Machine-learning estimates, not calculations

| Formula | Symmetry | Case | Theory | Remark | Result |
|---|---|---|---|---|---|
| InGaZnO4 | P2/m | scandium-lutetium pair (Sc_Ga–Lu_Zn), ordered alloy | surrogate HSE06 | - | association energy for Fermi level at the conduction band minimum (positive if bound) 0.08 eV |
| anatase TiO2 | I41/amd | I on O's site next to interstitial C | ML-predicted HSE06 | - | association energy for I_O^• + C_i^•• → (I_O-C_i)^••• (positive if bound) -0.2 eV |
| fluorite-type NiSi2 | - | silicon-vacancy-assisted migration of silicon-site tungsten | surrogate r²SCAN | - | migration barrier 1.87 eV |
| GaN | - | silicon-cadmium pair (Si_N–Cd_Ga) | ML-HSE06 | shallow levels aren't counted | (+2/0) thermodynamic transition level above the valence band edge 1.31 eV |